ML-r²SCAN with HSE06's shift predicts that amorphous In27Sn73 (remark: a learned potential made the glass; this method failed a lab check) has a predicted Tauc gap of 0.59 eV.

ML-r²SCAN with HSE06's shift predicts that amorphous Si49B36Ca15 oxide (remark: a learned potential made the glass; this method failed a lab check) has a predicted Tauc gap of 7.16 eV.

ML-r²SCAN with HSE06's shift predicts that melt-quenched amorphous Ag19Si25Te56 (remark: a learned potential made the glass; this method failed a lab check) has a predicted Tauc gap of 0.66 eV.

ML-r²SCAN with HSE06's shift gives melt-quenched amorphous Hf0.61Ga0.34La0.05O1.805 (remark: a learned potential made the glass; this method failed a lab check) a predicted Tauc gap of 5.22 eV.

ML-r²SCAN with HSE06's shift predicts that amorphous In39Ge35Se26 (remark: a learned potential made the glass; this method failed a lab check) has a predicted Tauc gap of 0.29 eV.

ML-r²SCAN with HSE06's shift gives melt-quenched amorphous S5Sb7Se68Te20 (remark: a learned potential made the glass; this method failed a lab check) a predicted Tauc gap of 0.99 eV.

ML-r²SCAN with HSE06's shift gives amorphous Ta58Hf29Zr13 oxide (remark: a learned potential made the glass; this method failed a lab check) a predicted Tauc gap of 4.78 eV.

ML-r²SCAN with HSE06's shift gives melt-quenched amorphous Ti0.83Ta0.17O2.085 (remark: a learned potential made the glass; this method failed a lab check) a predicted Tauc gap of 4.06 eV.

ML-r²SCAN with HSE06's shift predicts that melt-quenched amorphous As49Si51 (remark: a learned potential made the glass; this method failed a lab check) has a predicted Tauc gap of 1.40 eV.

ML-r²SCAN with HSE06's shift gives melt-quenched amorphous Ge43Sb35Te22 (remark: a learned potential made the glass; this method failed a lab check) a predicted Tauc gap of 0.27 eV.

ML-r²SCAN with HSE06's shift gives melt-quenched amorphous Ge28In17Se50Te5 (remark: a learned potential made the glass; this method failed a lab check) a predicted Tauc gap of 0.94 eV.

ML-r²SCAN with HSE06's shift gives melt-quenched amorphous Ta0.65Si0.28Al0.07O2.29 (remark: a learned potential made the glass; this method failed a lab check) a predicted Tauc gap of 4.89 eV.

ML-r²SCAN with HSE06's shift predicts that melt-quenched amorphous SiLaOxNy (Si:La = 71:29, O:N = 75:25) (remark: a learned potential made the glass; this method failed a lab check) has a predicted Tauc gap of 5.06 eV.

ML-r²SCAN with HSE06's shift gives melt-quenched amorphous Hf0.73Si0.16Al0.11O1.945 (remark: a learned potential made the glass; this method failed a lab check) a predicted Tauc gap of 5.67 eV.

ML-r²SCAN with HSE06's shift gives melt-quenched amorphous WZrOxNy (W:Zr = 81:19, O:N = 95:5) (remark: a learned potential made the glass; this method failed a lab check) a predicted Tauc gap of 3.87 eV.

ML-r²SCAN with HSE06's shift predicts that melt-quenched amorphous Sb47Se48Te5 (remark: a learned potential made the glass; this method failed a lab check) has a predicted Tauc gap of 0.98 eV.

ML-r²SCAN with HSE06's shift gives melt-quenched amorphous Si0.79Zn0.12Al0.09O1.835 (remark: a learned potential made the glass; this method failed a lab check) a predicted Tauc gap of 5.70 eV.

ML-r²SCAN with HSE06's shift predicts that amorphous Ba48Li28As24 oxide (remark: a learned potential made the glass; this method failed a lab check) has a predicted Tauc gap of 4.53 eV.

ML-r²SCAN with HSE06's shift gives melt-quenched amorphous Hf0.78Te0.22O2 (remark: a learned potential made the glass; this method failed a lab check) a predicted Tauc gap of 4.21 eV.

ML-r²SCAN with HSE06's shift predicts that amorphous B58Zn30P12 oxide (remark: a learned potential made the glass; this method failed a lab check) has a predicted Tauc gap of 5.55 eV.

ML-r²SCAN with HSE06's shift gives melt-quenched amorphous Ge29Se59W12 (remark: a learned potential made the glass; this method failed a lab check) a predicted Tauc gap of 1.44 eV.

ML-r²SCAN with HSE06's shift gives melt-quenched amorphous WAlOxNy (W:Al = 68:32, O:N = 23:77) (remark: a learned potential made the glass; this method failed a lab check) a predicted Tauc gap of 2.91 eV.

ML-r²SCAN with HSE06's shift predicts that melt-quenched amorphous Hf35Se33Te32 (remark: a learned potential made the glass; this method failed a lab check) has a predicted Tauc gap of 1.77 eV.

ML-r²SCAN with HSE06's shift gives melt-quenched amorphous SiHfZrOxNy (Si:Hf:Zr = 51:28:21, O:N = 75:25) (remark: a learned potential made the glass; this method failed a lab check) a predicted Tauc gap of 4.12 eV.